Surrogate-model predictions

## monoclinic HfO2 in P21/c, Al_Hf-Cu_i pair
surrogate HSE06 results
remark: shallow levels aren't counted
0/-2 ionization level above the VBM: 5.15 eV